Estimated by a model fitted to DFT

Q: What does ML-predicted r²SCAN+rVV10 give for Fm-3m Pt(100) on Fm-3m Al(100)?
A: The ideal work of separation is 6.1 J/m2.

Q: What does ML-predicted r²SCAN+rVV10 give for TiSe2(0001) (P-3m1) on top of Ti3InN(111) (Pm-3m)?
A: The ideal work of separation is 1.9 J/m2.

Task: estimate the ML-predicted r²SCAN+rVV10 result for CaWO4(112) with an Ir(111) overlayer (remark: this method failed a lab check: a work of adhesion's change between two substrates).
Answer: ideal work of separation 0.8 J/m2

Task: estimate the ML-predicted r²SCAN+rVV10 result for Ta(110) on Li3PO4(010) (lithiophosphate structure) (remark: this method failed a lab check: a work of adhesion's change between two substrates).
Answer: ideal work of separation 0.8 J/m2

Q: What does ML-predicted r²SCAN+rVV10 give for Rh2P(100) (Fm-3m) on top of RbN3(001) (I4/mcm) (remark: this method failed a lab check: work of separation)?
A: The ideal work of separation is 1.2 J/m2.

Task: estimate the ML-predicted r²SCAN+rVV10 result for PdTe2(0001) (P-3m1) on top of Mg(10-11) (P6_3/mmc).
Answer: ideal work of separation 1.4 J/m2

Task: estimate the ML-predicted r²SCAN+rVV10 result for LaNi2(110) (Fd-3m) on top of SrH2(100) (Pnma) (remark: this method failed a lab check: work of separation).
Answer: ideal work of separation 1.6 J/m2

Q: What does ML-predicted r²SCAN+rVV10 give for ScRh3(100) (Pm-3m) on top of NaBr(100) (Fm-3m) (remark: this method failed a lab check: work of separation)?
A: The ideal work of separation is 0.6 J/m2.

Task: estimate the ML-predicted r²SCAN+rVV10 result for P-3m1 La2O3(0001) on R-3m RbLuSe2(11-20).
Answer: ideal work of separation 1 J/m2

Q: What does ML-predicted r²SCAN+rVV10 give for Pmmn CuTe(001) on F-43m ZnS(111)A (remark: this method failed a lab check: work of separation)?
A: The ideal work of separation is 0.3 J/m2.

Task: estimate the ML-predicted r²SCAN+rVV10 result for Zr(10-11) (P6_3/mmc) on top of Ni3Si(110) (Pm-3m).
Answer: ideal work of separation 4.7 J/m2

Task: estimate the ML-predicted r²SCAN+rVV10 result for Au(111) (Fm-3m) on top of Cu2SnTe3(101) (Imm2).
Answer: ideal work of separation 1.3 J/m2